Machine-learning estimates for known or invented materials (not first-principles results)

[ML-r2SCAN with HSE06's shift] amorphous B39Si33Ge28 oxide (remark: a learned potential made the glass; this method failed a lab check): estimated E_g (Tauc) = 6.16 eV
[ML-r2SCAN with HSE06's shift] a-Se0.27As0.26Hf0.24S0.23 (remark: a learned potential made the glass; this method failed a lab check): estimated E_g (Tauc) = 1.84 eV